Crystal; Space group; Case; Functional; Result
Ba2GeP2; P21/c; -; ML-r2SCAN+rVV10; phonon free energy Fph(50 K) 28 meV per atom
uranyl dichloride; Pnma; temp. 300 K; ML-r2SCAN; heat-capacity-weighted anharmonic linewidth (% of frequency) 3.5
cation-ordered rock-salt Li3NbO4(110) deposited on tetragonal SnO2(100), fit 2; -; -; ML-r2SCAN+rVV10 with HSE06 band edges; Ec(Li3NbO4) - Ec(SnO2) 3.2 eV
Cl2F4K2Mo; C2/m; -; ML-r2SCAN+U shifted to the HSE06 gap; direct absorption onset at α = 1 μm⁻¹ 4.1 eV